Task: estimate the ML-r²SCAN result for K4CaF6 (space group R-3c).
Answer: electron mass m* in the basal (ab) plane 0.60 m0

Task: estimate the ML-r²SCAN+U result for CaCo(PO4)2 (space group R-3).
Answer: electron mass m* in the basal (ab) plane 11.0 m0

Task: estimate the ML-r²SCAN+U result for LiCoFeF6 (space group P-31c).
Answer: electron mass m* in the basal (ab) plane 32 m0

Task: estimate the ML-r²SCAN+U result for Mg2FePO6 (space group R3).
Answer: electron mass m* in the basal (ab) plane 12.9 m0

Task: estimate the ML-r²SCAN result for BaLiCd3BiF12 (space group P-4).
Answer: electron mass m* in the basal (ab) plane 1.91 m0

Q: What does ML-r²SCAN+U give for CsAg2FeV2O8 (space group P-3)?
A: The electron mass m* in the basal (ab) plane is 3.9 m0.

Q: What does ML-r²SCAN+rVV10 give for C4H6CdN8 (space group I4_1/a)?
A: The electron mass m* in the basal (ab) plane is 2.23 m0.

Task: estimate the ML-r²SCAN+rVV10 result for K2ScCl4F (space group P4/mmm).
Answer: electron mass m* in the basal (ab) plane 2.26 m0

Q: What does ML-r²SCAN+U give for FrCs2Co3F12 (space group R3m)?
A: The electron mass m* in the basal (ab) plane is 25.5 m0.

Q: What does ML-r²SCAN give for AlSbO3 (space group R-3)?
A: The electron mass m* in the basal (ab) plane is 0.96 m0.

Q: What does ML-r²SCAN give for BiNiIO6 (space group P312)?
A: The electron mass m* in the basal (ab) plane is 0.82 m0.

Task: estimate the ML-r²SCAN result for CaBi2O4 (space group R3m).
Answer: electron mass m* in the basal (ab) plane 0.54 m0